{"compound": "Na2CaCrRe2B9As15", "space_group": "Cm", "system": "temperature: 300", "method": "ML-r2SCAN", "isotopically pure average lattice thermal conductivity at 300 K (r2SCAN, BTE) [W m-1 K-1]": 9.2}
{"compound": "Ge2CdSiTe4", "space_group": "I-42m", "method": "ML-r2SCAN+rVV10", "isotopically pure average lattice thermal conductivity at 300 K (r2SCAN, BTE) [W m-1 K-1]": 1.41}
{"compound": "Sc2Pd2O7", "space_group": "Fd-3m", "system": "at 300 K", "method": "ML-r2SCAN", "isotopically pure lattice thermal conductivity [W m-1 K-1]": 10.9}
{"compound": "Mn2In14SbIrO16", "space_group": "C2/m", "system": "at 300 K", "method": "ML-r2SCAN", "isotopically pure lattice thermal conductivity [W m-1 K-1]": 6.1}
{"compound": "Na4Ge12Sb3Te20As", "space_group": "P-1", "method": "ML-r2SCAN", "isotopically pure average lattice thermal conductivity at 300 K (r2SCAN, BTE) [W m-1 K-1]": 0.46}
{"compound": "Ac2CuSnO6", "space_group": "P21/m", "system": "at 300 K", "method": "ML-r2SCAN", "isotopically pure lattice thermal conductivity [W m-1 K-1]": 2.76}
{"compound": "Ba4NdV3O12", "space_group": "R-3m", "system": "at 300 K", "method": "ML-r2SCAN+U", "isotopically pure lattice thermal conductivity [W m-1 K-1]": 1.28}
{"compound": "RaMg3(GdO3)2F2", "space_group": "P-3", "system": "at 300 K", "method": "ML-r2SCAN", "isotopically pure lattice thermal conductivity [W m-1 K-1]": 3.3}
{"compound": "CrIn2AlO6", "space_group": "R3", "system": "at 300 K", "method": "ML-r2SCAN+U", "isotopically pure lattice thermal conductivity [W m-1 K-1]": 13.2}
{"compound": "Bi7AlGe6O24", "space_group": "P21", "method": "ML-r2SCAN", "isotopically pure average lattice thermal conductivity at 300 K (r2SCAN, BTE) [W m-1 K-1]": 1.02}
{"compound": "PaIrS4", "space_group": "Cccm", "system": "at 300 K", "method": "ML-r2SCAN+rVV10", "isotopically pure lattice thermal conductivity [W m-1 K-1]": 13.1}
{"compound": "Mn6SnO8", "space_group": "Fm-3m", "system": "at 300 K", "method": "ML-r2SCAN", "isotopically pure lattice thermal conductivity [W m-1 K-1]": 5.3}